Calculated results with some random noise added

θ-alumina (C2/m, No. 12), P hopping between interstitial positions, 1- charge state by approximate DFT-r2SCAN (remark: The lowest form's or the saddle's largest moves, in the smaller cell and then in HSE06, add up to over 0.8 Å, so HSE06's value is less sure) -> migration barrier (along [0 1 0]) 1.17 eV
orthorhombic disilicon dinitride oxide (Cmc2<sub>1</sub>, No. 36), Be hopping between interstitial positions, 2+ charge state by approximate DFT-r2SCAN -> migration barrier (along [0 0 1]) 1.34 eV
hexagonal boron nitride (P6<sub>3</sub>/mmc, No. 194), Cl hopping between interstitial positions, 1+ charge state by approximate DFT-r2SCAN (remark: The lowest form's or the saddle's largest moves, in the smaller cell and then in HSE06, add up to over 0.8 Å, so HSE06's value is less sure) -> migration barrier (within the (0 0 1) plane) 0.02 eV
ZrO2 (P42/nmc), H migration by the interstitial mechanism, tetragonal, charge -1 by approximate DFT-HSE06 -> migration barrier (in all three dimensions) 1.48 eV
rocksalt titanium nitride (Fm-3m, No. 225), vacancy-mediated Au diffusion on the Ti sublattice by approximate DFT-r2SCAN -> migration barrier (in all three dimensions) 3.4 eV
rhombohedral lanthanum aluminate (R-3c, No. 167), Ti hopping between interstitial positions, 4+ charge state by approximate DFT-r2SCAN (remark: In r2SCAN a form with the displaced host atom further from the guest, or the host further rearranged, lies up to 0.3 eV below the lowest compact form) -> migration barrier (in all three dimensions) 2.04 eV
fcc iridium (Fm-3m, No. 225), vacancy-mediated Nb diffusion on the Ir sublattice by approximate DFT-r2SCAN -> migration barrier (in all three dimensions) 2.55 eV
zincblende gallium phosphide (F-43m, No. 216), Pd hopping between interstitial positions, neutral charge state by approximate DFT-r2SCAN -> migration barrier (in all three dimensions) 0.04 eV